Predictions of a model fitted to DFT for possibly hypothetical materials (not calculations).

[ML-r2SCAN+rVV10] orthorhombic TaIrTe₄(001) grown on rhombohedral BaTiF₆(101̄0) (remark: this method failed a lab check): work of separation (WoS) = 0.2 J m-2